# A fitted model's guesses for known or invented materials

With ML-DFT (r2SCAN), we obtain for Rb₂YbTa₂O₇ (I4/mmm) an interband contribution to ε_2 at 3 eV of 0.302. With ML-DFT (r2SCAN), we obtain for Fe₁₀Co₃Ni₂ (P3m1) a second-order elastic constant C13 of 108 GPa. With ML-DFT (r2SCAN), we obtain for La₄IrAu (P2₁/m) a cohesive energy per atom of 5.01 eV per atom. With ML-hybrid DFT (HSE06), we obtain for vanadium replacing In in Sc₅InS₉ (P-1) (remark: further charges may be stable) a (1+/0) level's depth below the conduction band minimum of 1.72 eV.